Values estimated by a neural network for possibly hypothetical materials (not calculations):

With ML-HSE06 hybrid DFT, we obtain for triclinic C10H20MoNd2O2 in P-1 (remark: 4f levels left out) a predicted electronic band gap Eg with SOC included of 2.36 eV.

With ML-HSE06 hybrid DFT, we obtain for NaLaScSbO6 in P21 a predicted electronic band gap Eg with SOC included of 5.65 eV.